Task: estimate the ML-r²SCAN+rVV10 with HSE06 band edges result for a trigonal SrZn2P2(0001)/tetragonal Cu2CdSnS4(001) stack.
Answer: Ev(SrZn2P2) - Ev(Cu2CdSnS4) 0.68 eV

Q: What does ML-DFT-r2SCAN give for CuSe2 on an InAs(110) substrate?
A: The interfacial energy per unit area (γ_int) is 0.19 J m-2.

Task: estimate the ML-r²SCAN+rVV10 result for Fm-3m PaAs(100) on Fd-3m ZnGa2O4(100) (remark: this method failed a lab check).
Answer: work of separation 2.64 J m-2

Task: estimate the ML-r²SCAN0 result for KF in Fm-3m.
Answer: heat of formation -2.93 eV/atom